Estimates, from a fitted model

Columns: ML-estimated room-temperature resistivity [μΩ·cm]; ML-estimated thermal conductivity κ [W/(m K)]; ML-estimated formation enthalpy [eV per atom]
Tb2Mg0.01Al6Si4Au0.99 = 35 25 -0.48
Y3Ge5 = 110 8 -0.77
YP3Pt5 = 130 7.4 -0.8
Cu0.05Pd0.5Rh0.5Te2 = 68 13 -0.35
DyAs12Fe4 (Im-3) = 330 2.8 -0.37
Ni0.6Pd0.4 = 7.1 110 -0.04
NbSb = 170 10 -0.38
DyPd2Cu = 16 49 -0.71